BeAl$_{2}$SiO$_{6}$ (P$\bar{1}$), temperature: 300 / ML-DFT (r2SCAN) / directionally averaged lattice thermal conductivity κ$_{l}$ at 300 K for a monoisotopic composition (Peierls–Boltzmann equation, r2SCAN): 31.8 W m⁻¹ K⁻¹
Ca2MgBr6 (P-4m2), at 300 K / ML-r²SCAN+rVV10 / κ$_{L}$ (isotopically pure): 0.99 W m⁻¹ K⁻¹
RbAg$_{3}$HfS$_{4}$ (Pmn2$_{1}$) / ML-r²SCAN+rVV10 / directionally averaged lattice thermal conductivity κ$_{l}$ at 300 K for a monoisotopic composition (Peierls–Boltzmann equation, r2SCAN): 0.324 W m⁻¹ K⁻¹
ordered Al$_{0.5}$In$_{0.5}$SbTe$_{1.5}$Se$_{1.5}$ (Pnma), at 300 K / ML-r²SCAN+rVV10 / κ$_{L}$ (isotopically pure): 0.91 W m⁻¹ K⁻¹